Machine-learning estimates, not calculations

| Crystal | Theory | Work of separation W_sep [J m-2] |
|---|---|---|
| tungsten mononitride (10-12) [P-6m2]/Ti₃AlC(100) [Pm-3m] junction | ML-estimated r2SCAN+rVV10 | 4.77 |
| barium hydride chloride (001) [P4/nmm]/potassium cuprate(III) (010) [Cmcm] junction | ML-estimated r2SCAN+rVV10 | 0.17 |